Formula	Theory	Remark	Separation work [J m⁻²]
Pt(001) in contact with rock salt-structured ZrN(110)	ML-r²SCAN+rVV10	this method failed a lab check	4.33
Re(0001) in contact with spinel-structured MgGa2O4(001)	ML-r²SCAN+rVV10	this method failed a lab check	1.10
Zn(0001) in contact with B-terminated CuAl2-structured Ta2B(001)	ML-r²SCAN+rVV10	this method failed a lab check	2.46
Pt(001) in contact with CrB-structured VB(111)	ML-r²SCAN+rVV10	this method failed a lab check	5.03
Fe(110) on VN(001) (rock salt structure)	ML-r²SCAN+rVV10	this method failed a lab check	2.75
Mg(0001) in contact with rock salt-structured NaCl(001)	ML-r²SCAN+rVV10	this method failed a lab check	0.19
K(110) on CdF2(111) (fluorite structure)	ML-r²SCAN+rVV10	this method failed a lab check	0.95
Pb(111) in contact with Nb-terminated aluminium diboride-structured NbB2(0001)	ML-r²SCAN+rVV10	this method failed a lab check	2.78
Ag(001) in contact with fluorite-structured SrF2(110)	ML-r²SCAN+rVV10	this method failed a lab check	0.44
Pb(111) in contact with CrB-structured VB(101)	ML-r²SCAN+rVV10	this method failed a lab check	1.82
Au(111) on La2SiO5(100) (X1 oxyorthosilicate structure)	ML-r²SCAN+rVV10	this method failed a lab check	0.76
Ir(111) in contact with Ti-terminated 312 MAX-structured Ti3SiC2(0001)	ML-r²SCAN+rVV10	this method failed a lab check	6.27
Ni(111) in contact with rock salt-structured MgO(001)	ML-r²SCAN+rVV10	this method failed a lab check	0.98
Li(110) in contact with Ti-terminated 211 MAX-structured Ti2SnC(0001)	ML-r²SCAN+rVV10	this method failed a lab check	2.16
Pt(001) in contact with Ti-terminated 211 MAX-structured Ti2AlC(0001)	ML-r²SCAN+rVV10	this method failed a lab check	6.45
W(110) on Li2SiO3(100) (lithium metasilicate structure)	ML-r²SCAN+rVV10	this method failed a lab check	0.70
Pb(001) on ZrN(110) (rock salt structure)	ML-r²SCAN+rVV10	this method failed a lab check	1.71
TiN(001) in contact with X1 oxyorthosilicate-structured La2SiO5(100)	ML-r²SCAN+rVV10	this method failed a lab check	1.11
Ni(001) in contact with Ti-terminated 211 MAX-structured Ti2AlN(0001)	ML-r²SCAN+rVV10	this method failed a lab check	5.79
Ir(111) in contact with ThH2-structured Pt2Si(101)	ML-r²SCAN+rVV10	this method failed a lab check	3.23
Re(0001) on Ti-ended Ti5Si3(0001) (Mn5Si3 structure)	ML-r²SCAN+rVV10	this method failed a lab check	4.13
Ca(001) in contact with rock salt-structured BaO(001)	ML-r²SCAN+rVV10	this method failed a lab check	0.68
Sr(111) in contact with Ti-terminated Mn5Si3-structured Ti5Si3(10−11)	ML-r²SCAN+rVV10	this method failed a lab check	1.75
Ag(001) on La2SiO5(100) (X1 oxyorthosilicate structure)	ML-r²SCAN+rVV10	this method failed a lab check	0.78
Bi(0001) in contact with rhenium trioxide-structured ReO3(110)	ML-r²SCAN+rVV10	this method failed a lab check	0.44
Ga(010) in contact with fluorite-structured SrF2(111)	ML-r²SCAN+rVV10	this method failed a lab check	0.32
V(110) in contact with spinel-structured ZnGa2O4(001)	ML-r²SCAN+rVV10	this method failed a lab check	2.49
TiAl(101) in contact with B-terminated aluminium diboride-structured ScB2(0001)	ML-r²SCAN+rVV10	this method failed a lab check	5.64
Pt(111) in contact with tugarinovite-structured WO2(111)	ML-r²SCAN+rVV10	this method failed a lab check	2.13
Sc(0001) in contact with ThH2-structured Pt2Si(101)	ML-r²SCAN+rVV10	this method failed a lab check	4.06
La(111) in contact with orthorhombic perovskite-structured LaGaO3(120)	ML-r²SCAN+rVV10	this method failed a lab check	2.27
La(111) in contact with rock salt-structured TiN(110)	ML-r²SCAN+rVV10	this method failed a lab check	3.17